Crystal  Symmetry  System  Method  E_f [eV]
OsRh3In4  Im-3m  neutral Os vacancy, Os-rich  ML-r2SCAN  -0.38
Gd2O2(SO4)  C2/c  neutral O vacancy, O-rich  ML-r2SCAN  3.55
Sr4Si3Cu  Pmm2, No. 25  neutral Sr vacancy (V_Sr), strontium chemical potential at its upper limit  ML-r2SCAN+rVV10  2.23
Bi4P2Se3  R-3m, No. 166  neutral Bi vacancy (V_Bi), bismuth chemical potential at its upper limit  ML-r2SCAN+rVV10  1.83
Sr4In6O13  Iba2  neutral O vacancy, O-rich  ML-r2SCAN  3.14
Zn-Sn compound Zn8Sn  I4/mmm, No. 139  neutral Zn vacancy (V_Zn), zinc chemical potential at its upper limit  ML-r2SCAN  -0.21
Y6GeAs5  C2/m  neutral Ge vacancy, Ge-rich  ML-r2SCAN  1.15
NaMgUSiBO8  P-1, No. 2  neutral O vacancy (V_O), oxygen chemical potential at its upper limit  ML-r2SCAN  4.09